Estimated by a model fitted to DFT

the wurtzite CuI(10-10)/InSe(0001) (P6_3/mmc) interface was studied in ML-predicted r2SCAN+rVV10, where its work of separation equals 0.17 J/m².
Within ML-predicted r2SCAN+rVV10, Im-3m Ta(110) on R-3m LiCoO2(0001) (remark: this method failed a lab check: work of separation) is found to have a work of separation of 0.79 J/m².